Estimates, from a fitted model

Assume the ML-estimated volume modulus of FePdO₂ is 180 GPa.

Assume the ML-estimated volume modulus of Eu₃Co₇P₇ is 50 GPa.

Assume the ML-estimated volume modulus of Y₂AlC is 80 GPa.

Assume the ML-estimated volume modulus of Ge₃H₃N₅ is 36 GPa.

Assume the ML-estimated volume modulus of Na2K6Pd3S11Si2 is 45 GPa.

Assume the ML-estimated volume modulus of Er₀.₉₆Y₀.₀₄Zn₅ is 100 GPa.

Assume the ML-estimated volume modulus of As₄H₄S₆BrN is 17 GPa.